Machine-learning estimates, not calculations

At the ML-r2SCAN+rVV10 level, cubic ThN(100) grown on δ-NbN(100) shows a work of separation per unit area of 2.02 J/m^2.

According to ML-r2SCAN+rVV10, fcc Pt(100) grown on bcc W(110) has a work of separation per unit area of 5.89 J/m^2.

At the ML-r2SCAN+rVV10 level, I4/mcm Ta2Si(101) on Fm-3m Au(110) shows a work of separation per unit area of 3.36 J/m^2.

At the ML-r2SCAN+rVV10 level, cubic YZn(110) grown on cubic LiCl(100) (remark: this method failed a lab check: work of separation) shows a work of separation per unit area of 0.42 J/m^2.

According to ML-r2SCAN+rVV10, 1T-PtTe<sub>2</sub>(0001) grown on cubic AgBr(110) (remark: this method failed a lab check: work of separation) has a work of separation per unit area of 0.43 J/m^2.

According to ML-r2SCAN+rVV10, orthorhombic BiInO<sub>3</sub>(010) grown on cuprite Cu<sub>2</sub>O(110) has a work of separation per unit area of 1.49 J/m^2.

According to ML-r2SCAN+rVV10, β-W(100) grown on cubic ScPt<sub>3</sub>(100) has a work of separation per unit area of 5.22 J/m^2.

According to ML-r2SCAN+rVV10, fcc Ac(100) grown on tetragonal MnAl(001) has a work of separation per unit area of 2.43 J/m^2.

At the ML-r2SCAN+rVV10 level, orthorhombic YCuS<sub>2</sub>(100) grown on orthorhombic SiSe<sub>2</sub>(010) shows a work of separation per unit area of 0.32 J/m^2.

At the ML-r2SCAN+rVV10 level, bcc Na(110) grown on α-Ti<sub>2</sub>Se(010) shows a work of separation per unit area of 1.04 J/m^2.

At the ML-r2SCAN+rVV10 level, monoclinic Pt<sub>3</sub>Si(11-1) grown on cubic Ca(100) shows a work of separation per unit area of 2.9 J/m^2.

At the ML-r2SCAN+rVV10 level, hexagonal Ru(0001) grown on rhombohedral Pt<sub>2</sub>Te<sub>3</sub>(0001) shows a work of separation per unit area of 1.97 J/m^2.